At room temperature, Sr$_{2}$N$_{2}$Pt has an ML-estimated highest optical phonon frequency of 23 THz.
At room temperature, cubic Bi$_{3}$Al$_{5}$O$_{12}$ (Ia$\bar{3}$d, #230) has an ML-estimated highest optical phonon frequency of 27 THz.
At room temperature, Hf$_{0.3}$SiZr$_{0.7}$O$_{4}$ has an ML-estimated highest optical phonon frequency of 31 THz.
At room temperature, Co$_{3}$SbO$_{5}$F has an ML-estimated highest optical phonon frequency of 22 THz.